Formula; Symmetry; Theory; Result
PrAsO₃; P2₁/m; ML-r2SCAN, quasi-harmonic to first order; mean linear thermal expansion coefficient at 300 K from r2SCAN 12.2 ×10⁻⁶ K⁻¹
Ca₇B₂; Fmm2; ML-DFT (r2SCAN); direction-averaged coefficient of linear thermal expansion (CLTE) at 300 K 17.3 ×10⁻⁶ K⁻¹
barium orthotitanate; I4/mmm; ML-DFT (r2SCAN); direction-averaged coefficient of linear thermal expansion (CLTE) at 300 K 12.0 ×10⁻⁶ K⁻¹
Fe₂VSn; Fm3̄m; ML-DFT (r2SCAN); direction-averaged coefficient of linear thermal expansion (CLTE) at 300 K 12.6 ×10⁻⁶ K⁻¹
Li₄TaV₃O₁₂; R3; ML-DFT (r2SCAN); direction-averaged coefficient of linear thermal expansion (CLTE) at 300 K 15.2 ×10⁻⁶ K⁻¹
ZrCrGe; P6̄2m; ML-r2SCAN, quasi-harmonic to first order; mean linear thermal expansion coefficient at 300 K from r2SCAN 9.7 ×10⁻⁶ K⁻¹
Cs₃Ni₇P₂; R3̄m; ML-r2SCAN, quasi-harmonic to first order; mean linear thermal expansion coefficient at 300 K from r2SCAN 18.9 ×10⁻⁶ K⁻¹
YAlCO; P6₃mc; ML-r2SCAN, quasi-harmonic to first order; mean linear thermal expansion coefficient at 300 K from r2SCAN 6.4 ×10⁻⁶ K⁻¹
PdTiO₄; P1̄; ML-DFT (r2SCAN); direction-averaged coefficient of linear thermal expansion (CLTE) at 300 K 6.0 ×10⁻⁶ K⁻¹
MgIn6AgPS13; P-1; ML-DFT (r2SCAN); direction-averaged coefficient of linear thermal expansion (CLTE) at 300 K 12.9 ×10⁻⁶ K⁻¹
Ba6PdN; C2/m; ML-r2SCAN, quasi-harmonic to first order; mean linear thermal expansion coefficient at 300 K from r2SCAN 17.7 ×10⁻⁶ K⁻¹
LaSnBi; Cmcm; ML-DFT (r2SCAN); direction-averaged coefficient of linear thermal expansion (CLTE) at 300 K 13.6 ×10⁻⁶ K⁻¹
CaAl₂HfO₆; C2/c; ML-DFT (r2SCAN); direction-averaged coefficient of linear thermal expansion (CLTE) at 300 K 5.9 ×10⁻⁶ K⁻¹
HfCo₂Si₂; I4/mmm; ML-DFT (r2SCAN); direction-averaged coefficient of linear thermal expansion (CLTE) at 300 K 7.5 ×10⁻⁶ K⁻¹
vanadium(II) bromide; P6/mmm; ML-r2SCAN, quasi-harmonic to first order; mean linear thermal expansion coefficient at 300 K from r2SCAN 18.1 ×10⁻⁶ K⁻¹
La₄Y₄HgSb₄S₈; Cmcm; ML-r2SCAN+rVV10, quasi-harmonic to first order; mean linear thermal expansion coefficient at 300 K from r2SCAN 10.6 ×10⁻⁶ K⁻¹
Ti₂ZrN₂; R3̄m; ML-DFT (r2SCAN); direction-averaged coefficient of linear thermal expansion (CLTE) at 300 K 6.4 ×10⁻⁶ K⁻¹
rhodium silicide; P2₁3; ML-DFT (r2SCAN); direction-averaged coefficient of linear thermal expansion (CLTE) at 300 K 7.9 ×10⁻⁶ K⁻¹
nickel diarsenide; Pnnm; ML-DFT (r2SCAN); direction-averaged coefficient of linear thermal expansion (CLTE) at 300 K 10.4 ×10⁻⁶ K⁻¹
Cs₂PuB₂O₇; C2/m; ML-r2SCAN, quasi-harmonic to first order; mean linear thermal expansion coefficient at 300 K from r2SCAN 13.3 ×10⁻⁶ K⁻¹
ZnGaBO4; R-3; ML-r2SCAN, quasi-harmonic to first order; mean linear thermal expansion coefficient at 300 K from r2SCAN 1.5 ×10⁻⁶ K⁻¹
lanthanum tantalate; P2/c; ML-r2SCAN, quasi-harmonic to first order; mean linear thermal expansion coefficient at 300 K from r2SCAN 7.5 ×10⁻⁶ K⁻¹
Ba3Ca4Mg2Ga3; Cmmm; ML-r2SCAN, quasi-harmonic to first order; mean linear thermal expansion coefficient at 300 K from r2SCAN 19.9 ×10⁻⁶ K⁻¹
Ra₂SrMoO₆; Fm3̄m; ML-DFT (r2SCAN); direction-averaged coefficient of linear thermal expansion (CLTE) at 300 K 10.4 ×10⁻⁶ K⁻¹
YScMo₂C₃; Cm; ML-r2SCAN, quasi-harmonic to first order; mean linear thermal expansion coefficient at 300 K from r2SCAN 5.8 ×10⁻⁶ K⁻¹
Ca₂LaGa₆; P6/mmm; ML-DFT (r2SCAN); direction-averaged coefficient of linear thermal expansion (CLTE) at 300 K 14.7 ×10⁻⁶ K⁻¹
Ag₂HgGeTe₄; Cmm2; ML-DFT (r2SCAN); direction-averaged coefficient of linear thermal expansion (CLTE) at 300 K 7.7 ×10⁻⁶ K⁻¹
Co₉Ge₄B₂; I4̄2m; ML-r2SCAN, quasi-harmonic to first order; mean linear thermal expansion coefficient at 300 K from r2SCAN 11.9 ×10⁻⁶ K⁻¹
Cr₃SiB₄; Pmmm; ML-r2SCAN, quasi-harmonic to first order; mean linear thermal expansion coefficient at 300 K from r2SCAN 7.2 ×10⁻⁶ K⁻¹
AgTi₃C; Pm3̄m; ML-DFT (r2SCAN); direction-averaged coefficient of linear thermal expansion (CLTE) at 300 K 6.6 ×10⁻⁶ K⁻¹
Li₂CoSnO₄; C2; ML-r2SCAN, quasi-harmonic to first order; mean linear thermal expansion coefficient at 300 K from r2SCAN 17.0 ×10⁻⁶ K⁻¹
Li₈CO₉; R3̄; ML-r2SCAN+rVV10; direction-averaged coefficient of linear thermal expansion (CLTE) at 300 K 23.5 ×10⁻⁶ K⁻¹